# Estimates from a network trained on simulations for real and hypothetical materials (not first-principles results)

[ML-r2SCAN0] SrLu2O4 (P-1): ion-clamped dielectric constant = 3.4
[ML-r2SCAN+rVV10] SiAs (C2/m), (20-1) face, from the bulk band edges: valence band maximum below the vacuum level = 5.0 eV
[ML-HSE06] Fr2(OH)Cl (P21/m): estimated E_gap = 4.6 eV
[ML-r2SCAN+rVV10] F-43m ZnTe(110) on Pnnm NiSb2(010) (remark: this method failed a lab check): work of separation = 0.7 J m⁻²
[ML-r2SCAN] K3(HSO4)(SO4) (P21/c): m_e* = 0.6 m₀
[ML-HSE06+SOC] Hg0.1875Cd0.8125S/InP on InP(110) (remark: this method failed a lab check): valence band offset ΔE_v (positive if lower in InP) = -0.7 eV
[ML-r2SCAN] Sr2LaBiO6 (P21/c): isotropic average of the lattice thermal conductivity tensor at 300 K without isotopic disorder (phonon Boltzmann equation, r2SCAN meta-GGA) = 2.1 W/m·K
[ML-r2SCAN] amorphous Sb oxynitride with 20% N (remark: a learned potential made the glass): estimated E_g including tail states = 2.1 eV